Predictions of a model fitted to DFT for known or invented materials

ML-r2SCAN+rVV10 gives V(110) on MoN-ended MoN(11−20) (δ-MoN structure) (remark: this method failed a lab check) an ideal work of separation (W$_{sep}$) of 5.22 J m-2.
ML-r2SCAN+rVV10 with HSE06 band edges gives R-3m Tl2O(0001) on P-3m1 CaMg2Sb2(0001) a band offset VBM(Tl$_{2}$O) − VBM(CaMg$_{2}$Sb$_{2}$) of -1.20 eV.
ML-DFT-r2SCAN gives an Y$_{2}$TiN$_{3}$(102) slab (space group I4/mmm) a surface formation energy of 1.13 J m-2.
ML-DFT-r2SCAN gives Ag and Sr on each other's sites in SrAgP (space group P-62m) (charge: 0) an energy required to interchange two atoms on nearby lattice sites of 2.42 eV.
ML-DFT-r2SCAN predicts that glassy gallium titanium lanthanum oxide (Ga$_{0.69}$Ti$_{0.16}$La$_{0.15}$O$_{1.58}$) (remark: a learned potential made the glass) has a static dielectric constant ε$_{0}$ of 15.3.
ML-r2SCAN+rVV10 predicts that bilayer NbOsTe4 (remark: this method failed a lab check) has an interfacial work of separation of 0.374 J m-2.
ML-DFT-PBEsol gives Sr$_{3}$SnN (space group Cmmm) an electron-phonon resistivity at 300 K of 82 μΩ·cm.
an ML model of a dielectric-dependent hybrid+SOC predicts that a β-(Al$_{x}$Ga$_{1-x}$)$_{2}$O$_{3}$ (x = 0.375)/β-Al$_{1.5}$In$_{0.25}$Ga$_{0.25}$O$_{3}$ heterostructure, (010) orientation, at the in-plane lattice constant of β-Al$_{0.25}$In$_{0.25}$Ga$_{1.5}$O$_{3}$ (remark: this method failed a lab check) has a band offset VBM(β-Al$_{0.75}$Ga$_{1.25}$O$_{3}$) − VBM(β-Al$_{1.5}$In$_{0.25}$Ga$_{0.25}$O$_{3}$) of 0.23 eV.
an ML model of a learned potential gives glassy Ge-S-Ga-Sb (34 at.% S, 27 at.% Ga and 4 at.% Sb, balance Ge) a density ρ of 4.15 g/cm³.
an ML model of a learned potential predicts that amorphous As53Al47 oxide has a density ρ of 3.28 g/cm³.
ML-DFT-r2SCAN gives an Y$_{4}$Ti$_{5}$Zn$_{3}$Bi$_{9}$(102) slab (space group P2/m) an electron work function of 3.93 eV.
ML-r2SCAN+rVV10 gives double-layer VRuTe$_{4}$ (remark: this method failed a lab check) an interfacial work of separation of 0.383 J m-2.
ML-r2SCAN, quasi-harmonic to first order predicts that K$_{2}$SrTi$_{10}$O$_{22}$ (space group Cm) has a mean linear thermal expansion coefficient at 300 K from r2SCAN of 6.9 10⁻⁶/K.
ML-r2SCAN+rVV10 predicts that Rb$_{3}$NbS$_{2}$Se$_{2}$ (space group Pnma) has a bulk modulus B of 18.9 GPa.
ML-r2SCANh predicts that Zr3GeO8 (space group I4/mmm) (remark: without LO-TO splitting) has a highest-frequency Γ mode without LO–TO splitting of 779 cm⁻¹.
ML-DFT-r2SCAN gives Bi$_{4}$OTe$_{3}$IF$_{3}$ (space group P3m1) a hole effective mass m$_{p}$* of 0.83 mₑ.